| Compound | Space group | System | Functional | Median phonon lifetime (heat-carrying modes) [ps] |
|---|---|---|---|---|
| LaKSiS4 | #4 | at 300 K | ML-r2SCAN+rVV10 | 5.9 |